{"formula": "interface of LaAl0.5Sc0.5O3 with KTaO3 on Ba0.5Sr0.5Sn0.25Ge0.75O3(001)", "xc": "an ML model of a dielectric-dependent hybrid with spin–orbit coupling", "remark": "this method failed a lab check", "VBO (LaAl0.5Sc0.5O3 − KTaO3) [eV]": 0.14}
{"formula": "K0.5Na0.5Ta0.25Nb0.75O3/KTa0.5Nb0.5O3 on SrTiO3(001)", "xc": "an ML model of a dielectric-dependent hybrid with spin–orbit coupling", "remark": "this method failed a lab check", "VBO (K0.5Na0.5Ta0.25Nb0.75O3 − KTa0.5Nb0.5O3) [eV]": 0.06}
{"formula": "β-Al1.5Ga0.5O3/β-AlIn0.25Ga0.75O3 on β-Ga2O3(010)", "xc": "an ML model of a dielectric-dependent hybrid with spin–orbit coupling", "remark": "this method failed a lab check", "VBO (β-Al1.5Ga0.5O3 − β-AlIn0.25Ga0.75O3) [eV]": -0.04}
{"formula": "BaTiO3/NaSbO3 on BaTiO3(001)", "xc": "an ML model of a dielectric-dependent hybrid with spin–orbit coupling", "remark": "this method failed a lab check", "VBO (BaTiO3 − NaSbO3) [eV]": 0.82}